Values estimated by a neural network for real and hypothetical materials.

| compound | symmetry | case | functional | result |
|---|---|---|---|---|
| BaBON | P21/c | - | ML-r2SCAN | phonon contribution to the Helmholtz free energy (T = 298 K) 59 meV atom⁻¹ |
| CoNiGa$_2$ | #63 | - | ML-r2SCAN | daylight transmittance of a 10 nm film 33.7 % |
| ZnCoP$_2$S$_6$ | #4 | temp. 300 K | ML-r²SCAN+rVV10 | thermal-conductivity-weighted median phonon group velocity 2.72 km/s |
| TlAg$_{23}$Se$_8$F$_8$ | #1 | - | ML-HSE06 | predicted minimum vertical gap between the valence and conduction bands 1.06 eV |